| crystal | space group | theory | electron work function [eV] |
|---|---|---|---|
| (1 0 0) LiMnCuAl surface | F$\bar{4}$3m | ML-r²SCAN+rVV10 | 3.69 |
| (0001) Hf$_{3}$WOs surface | R$\bar{3}$m | ML-DFT (r2SCAN) | 3.37 |